These calculated values have been blurred a little, so none is exact

Formula	Symmetry	System	Theory	Remark	Result
wurtzite AlN	-	first-neighbour pair formed by Hf occupying one Al site and Mg on the Al sublattice	approximate HSE06	-	thermodynamic charge transition level (+1/0) from the valence band 0.14 eV
4H-SiC	P63mc	Cl on C's site next to interstitial H	approximate HSE06	-	+1/0 level relative to the VBM 2.63 eV
bixbyite In2O3	-	nitrogen in place of one oxygen atom paired with a H_i interstitial	approximate HSE06	N_O–H_i(+4) may not be converged	transition level above valence band (+4/+3) 0.96 eV
HfZrO4	Pc	zirconium vacancy beside a vacant oxygen site, an ordered alloy	approximate HSE06	the host may rearrange around v_O–v_Zr(0)	position of the 0/-2 level above the VBM 1.27 eV
diamond cubic Si	Fd-3m	single In atom replacing Si directly beside one Si atom in an interstitial position	approximate HSE06	at or just beyond a band edge in HSE06	transition level for 0/-1 relative to the VBM 0.75 eV
diamond (C)	-	Al_C-As_C pair	approximate HSE06	-	location of ε(+2/+1) above the valence band edge -0.14 eV
wurtzite GaN	P63mc	nearest-neighbour configuration of Ca substituting for Ga and a single Zn atom replacing Ga	approximate HSE06	-	-1/-2 level relative to the VBM 1.4 eV
zinc-blende InP	-	Be_In-P_In complex	approximate HSE06	-	transition level for +1/0 relative to the VBM 1.34 eV
HfO2	Pca21	nearest-neighbour configuration of one Sr atom in place of a host Hf atom and the O monovacancy	approximate HSE06	-	-1/-2 ionization level above the VBM 4.86 eV
monoclinic ZrO2	-	complex of a single Al atom replacing Zr and an interstitial F atom at nearest-neighbour separation	approximate HSE06	Al_Zr–F_i(0) can rearrange into a lower defect; Al_Zr–F_i can rearrange into a lower defect	0/-2 level relative to the VBM 2.38 eV
β-Si3N4	-	phosphorus on the silicon site next to a missing nitrogen atom	approximate HSE06	P_Si–v_N can rearrange into a lower defect	+2/0 ionization level above the VBM 2.05 eV